Estimated by a model fitted to DFT

* P4/nmm HfSiS(001) on P6422 TaSi2(10-11): ML-r2SCAN+rVV10 work of separation 0.98 J m⁻²
* YAg(110)/Pd4Se(001) junction: ML-r2SCAN+rVV10 work of separation 3.87 J m⁻²